ML estimates for possibly hypothetical materials

rhombohedral CuInO₂ (copper indium oxide) (R3̄m), substitutional chlorine on the oxygen site, in the growth that favours it most by ML-r2SCAN with HSE06 band edges (remark: further charges may be stable) -> formation energy (E_F = E_g/2) 2.25 eV
orthorhombic Cd₂HgSSe₂ (Cmc2₁), hydrogen interstitial defect, in the growth that favours it most by ML-r2SCAN+rVV10 with HSE06 band edges (remark: further charges may be stable) -> formation energy (E_F = E_g/2) 0.94 eV
tetragonal Ba₂CaO₆Se (I4/m), substitutional lithium on the calcium site, in the growth that favours it most by ML-r2SCAN with HSE06 band edges (remark: further charges may be stable) -> formation energy (E_F = E_g/2) -0.65 eV
InSiTe (R-3m), O on Te's site, in the growth that favours it most by ML-r2SCAN+rVV10 with HSE06 band edges (remark: further charges may be stable) -> formation energy (E_F = E_g/2) 1.73 eV